Machine-learning estimates, not calculations

{"formula": "germanium", "case": "nearest-neighbor pair of a Ni atom at an interstitial site and an extra, interstitial Li atom", "xc": "ML-HSE06", "binding energy (positive if they attract) (Li_i(+1) + Ni_i(0) → Li_i–Ni_i(+1)) [eV]": 0.11}
{"formula": "monoclinic HfO2", "sg": "P21/c", "case": "Sc on the Hf sublattice paired with an interstitial Mn atom at nearest-neighbour distance", "xc": "ML-estimated HSE06", "binding energy when E_F lies at the host's own trapped hole's level [eV]": 1.08}
{"formula": "InGaZnO4", "sg": "P2/m", "case": "Nb substituting for In with a single Y atom replacing In as its nearest neighbour, an ordered alloy", "xc": "surrogate HSE06", "binding energy for Nb_In(+2) + Y_In(0) → Nb_In–Y_In(+2) [eV]": 0.16}
{"formula": "β-Ga2O3", "case": "extra Ni atom between lattice sites with N at an interstitial site as its nearest neighbour", "xc": "surrogate HSE06", "binding energy (positive if they attract) (N_i(-1) + Ni_i(0) → N_i–Ni_i(-1)) [eV]": 0.7}
{"formula": "α-Al2O3", "sg": "R-3c", "case": "manganese atom at an interstitial site beside arsenic at an oxygen site", "xc": "ML-HSE06", "reaction energy gain for As_O(0) + Mn_i(+1) → As_O–Mn_i(+1) [eV]": 1.9}
{"formula": "4H-SiC", "case": "B occupying one Si site immediately neighbouring an interstitial N atom", "xc": "surrogate HSE06", "equilibrium binding energy at the conduction band's bottom [eV]": 0.38}
{"formula": "wurtzite AlN", "case": "nearest-neighbor pair of P replacing an Al atom and Ga substituting for Al", "xc": "ML-predicted HSE06", "defect-pair binding energy for Ga_Al(0) + P_Al(-2) → Ga_Al–P_Al(-2) [eV]": 0.17}
{"formula": "alpha-quartz SiO2", "sg": "P3221", "case": "Sn on Si's site next to a vacancy of Si", "xc": "ML-HSE06", "binding energy (positive if they attract) (Fermi level at the valence band's top) [eV]": 2.55}
{"formula": "CaF2", "sg": "Fm-3m", "case": "substitutional Zr on the Ca site and one Lu atom in place of a host Ca atom side by side", "xc": "ML-HSE06", "binding energy with pair and constituents neutral [eV]": 0.63}
{"formula": "wurtzite GaN", "sg": "P63mc", "case": "As_Ga substitution next to a Co_i interstitial", "xc": "ML-HSE06", "reaction energy gain for As_Ga(+2) + Co_i(+2) → As_Ga–Co_i(+4) [eV]": -1.83}
{"formula": "zinc-blende ZnSe", "case": "first-neighbour pair formed by the Ba_Zn substitutional defect and Na substituting for Zn", "xc": "estimated HSE06", "binding energy of the pair in charge state 0 [eV]": 0.22}
{"formula": "zinc-blende ZnS", "sg": "F-43m", "case": "nearest-neighbor pair of a fluorine interstitial and a Si_Zn substitution", "xc": "surrogate HSE06", "defect-pair binding energy for Si_Zn(+2) + F_i(-1) → Si_Zn–F_i(+1) [eV]": 1.15}